Machine-learning estimates, not calculations

Pm-3m Ti3AlC(100) on a P-6m2 LiPd(0001) substrate | surrogate r2SCAN+rVV10 | work of separation 3.59 J/m²
Pm-3m MgAu(100) on Fm-3m Li2O(111) | surrogate r2SCAN+rVV10 (remark: this method failed a lab check: work of separation) | work of separation 0.58 J/m²
Pnma Nb2C(100) on a Pnma SrCO3(001) substrate | surrogate r2SCAN+rVV10 (remark: this method failed a lab check: work of separation) | work of separation 1.92 J/m²
I4/mcm CoSn2(101) on a Fm-3m TaN(100) substrate | surrogate r2SCAN+rVV10 | work of separation 1.68 J/m²